Fm-3m Co2FeAl(100) on P-3m1 SrMg2Sb2(0001) by ML-r2SCAN+rVV10 with HSE06 band edges (remark: this method failed a lab check) -> n-type Schottky barrier height 0.31 eV